Estimated by a model fitted to DFT

estimated r²SCAN+rVV10 run on WC(11-20) grown on Ho(0001) finished: work of separation = 3.9 J m⁻²
estimated r²SCAN+rVV10 run on cubic TaN(100) grown on Nd(0001) finished: work of separation = 2.3 J m⁻²
estimated r²SCAN+rVV10 run on I4/mmm Ba4Sb2O(001) on P42/nmc ZrO2(001) finished: work of separation = 0.7 J m⁻²
estimated r²SCAN+rVV10 run on Y2BiO2(001) grown on Hf2Ge(211) finished: work of separation = 2.2 J m⁻²
estimated r²SCAN+rVV10 run on P63/mmc La(0001) on Cmcm HfSi2(001) finished: work of separation = 2.7 J m⁻²
estimated r²SCAN+rVV10 run on I222 Ag2BaSnSe4(010) on P21/c Bi2O3(10-1) finished: work of separation = 0.5 J m⁻²
estimated r²SCAN+rVV10 run on Ca(111) on CaMoO4(001) (scheelite structure) (remark: this method failed a lab check: a work of adhesion's change between two substrates) finished: work of separation = 1.2 J m⁻²
estimated r²SCAN+rVV10 run on LiPd(10-10) grown on V3S(110) finished: work of separation = 2.7 J m⁻²
estimated r²SCAN+rVV10 run on C2/c Pd5B2(100) on Pnna BiTaO4(010) (remark: this method failed a lab check: work of separation) finished: work of separation = 1.4 J m⁻²
estimated r²SCAN+rVV10 run on PdF4(100) grown on tetragonal GeO2(100) finished: work of separation = 0.5 J m⁻²
estimated r²SCAN+rVV10 run on Ca(111) grown on WSi2(110) finished: work of separation = 2.3 J m⁻²
estimated r²SCAN+rVV10 run on HfTe2(0001) grown on Ti8Se3(001) finished: work of separation = 1.2 J m⁻²
estimated r²SCAN+rVV10 run on P42/mnm RuO2(110) on Fm-3m Na2S(110) (remark: this method failed a lab check: work of separation) finished: work of separation = 1.5 J m⁻²
estimated r²SCAN+rVV10 run on ZrTe2(0001) grown on MgAg(110) finished: work of separation = 0.9 J m⁻²
estimated r²SCAN+rVV10 run on Ti3InN(100) grown on SrPd2(100) finished: work of separation = 2.6 J m⁻²
estimated r²SCAN+rVV10 run on Im-3m Na(100) on I4/mmm Ba2SnO4(001) (remark: this method failed a lab check: work of separation) finished: work of separation = 0.6 J m⁻²
estimated r²SCAN+rVV10 run on InVO4(010) grown on TaON(100) finished: work of separation = 1.1 J m⁻²
estimated r²SCAN+rVV10 run on Al(111) grown on Si(110) (remark: this method failed a lab check: work of separation) finished: work of separation = 1.9 J m⁻²
estimated r²SCAN+rVV10 run on I4/mmm SrGa4(101) on I-42m Ag2BaGeS4(110) (remark: this method failed a lab check: work of separation) finished: work of separation = 1.5 J m⁻²
estimated r²SCAN+rVV10 run on TiAl(101)–TiSi(110) interface (remark: this method has passed no lab check, and failed one on pairs that react) finished: work of separation = 3 J m⁻²
estimated r²SCAN+rVV10 run on Fm-3m Au(100) on P-62m CaAgP(10-10) (remark: this method failed a lab check: work of separation) finished: work of separation = 2.1 J m⁻²
estimated r²SCAN+rVV10 run on Pm-3n Nb3Te(111) on R-3m Ge4As2Te7(0001) (remark: this method failed a lab check: work of separation) finished: work of separation = 2.7 J m⁻²
estimated r²SCAN+rVV10 run on LiPd(10-11) grown on Bi2Se3(0001) (remark: this method failed a lab check: work of separation) finished: work of separation = 1.3 J m⁻²
estimated r²SCAN+rVV10 run on Ti2AlN(0001) grown on hexagonal MoTe2(0001) (remark: this method failed a lab check: work of separation) finished: work of separation = 1.9 J m⁻²
estimated r²SCAN+rVV10 run on Ti2GaC(0001) grown on Cu(100) finished: work of separation = 4.4 J m⁻²
estimated r²SCAN+rVV10 run on CaF2(110) grown on DyCl3(010) finished: work of separation = 0.2 J m⁻²
estimated r²SCAN+rVV10 run on GdSb(100) grown on LaGa2(0001) finished: work of separation = 1.9 J m⁻²
estimated r²SCAN+rVV10 run on Sr(001)–YOF(0001) interface (remark: this method failed a lab check: a work of adhesion's change between two substrates) finished: work of separation = 0.5 J m⁻²
estimated r²SCAN+rVV10 run on Dy(0001) grown on ScAl3(111) finished: work of separation = 2.3 J m⁻²
estimated r²SCAN+rVV10 run on Ag(110) grown on K2PtS2(001) (remark: this method failed a lab check: work of separation) finished: work of separation = 0.3 J m⁻²
estimated r²SCAN+rVV10 run on Pb(111)–BeAl2O4(101) interface (remark: this method failed a lab check: a work of adhesion's change between two substrates) finished: work of separation = 0.7 J m⁻²
estimated r²SCAN+rVV10 run on NiS(02-21) grown on Co2FeGa(100) finished: work of separation = 2.8 J m⁻²